ML-r2SCAN shifted to the HSE06 gap gives orthorhombic K₂Li₃F₅ (space group Ibam) a predicted excess of the optical onset over the energy gap of 0.138 eV.
ML-r2SCAN+U gives Fe3Ge3O8 (space group C2/m) a site magnetic moment (max.) of 3.69 μB.
ML-r2SCAN+rVV10 gives monoclinic Bi₂PdHfSe₆ (space group C2/m) a valence-band separation Ev1 − Ev2 of 0.227 eV.
ML-r2SCAN+rVV10 gives tetragonal SmYOSe₂ (space group P4/nmm) a valence-band separation Ev1 − Ev2 of 0.000 eV.
ML-r2SCAN+rVV10 predicts that melt-quenched amorphous zinc zirconium oxide (Zr/(Zn+Zr) = 0.11) (remark: a learned potential made the glass) has an average bond length d_avg of 2.003 Å.
ML-r2SCAN gives Ba3La3(BO3)5 (space group P63mc) a r²SCAN bandgap excluding SOC of 4.86 eV.
ML-r2SCAN gives orthorhombic Y₈MgNi₆Sn (space group Pmmm) a reflectance at 450 nm of 45.4 %.
ML-r2SCAN+rVV10 and r2SCAN predicts that monoclinic BiLaS₃ (space group P2₁/m) has a m_pol (holes) of 1.08 m_e.
ML-r2SCAN+U+rVV10 gives triclinic MnAlRhI₅ (space group P1̄) a largest phonon frequency in the Brillouin zone of 367 cm⁻¹.
ML-r2SCAN predicts that hexagonal TmAgSn (space group P6₃mc) has an interband imaginary permittivity ε″ at 1.5 eV of 18.4.
ML-r2SCAN gives tetragonal Pr₃YMg₂Os₂O₁₂ (space group P4̄) (calculated at 300 K) a median free path ℓ of the phonons that carry heat of 54 nm.
ML-r2SCAN shifted to the HSE06 gap predicts that SmMg3P3 (space group P63/mmc) has an ordinary refractive index at 589 nm of 3.42.